According to ML-r²SCAN with HSE06 band edges, an Yb3Si5 contact on AlN (0001) (remark: this method failed a lab check) has an electron barrier of 2.39 eV.
At the ML-r²SCAN with HSE06 band edges level, V2H on AlN(000-1) (remark: this method failed a lab check) shows an electron barrier of 2.19 eV.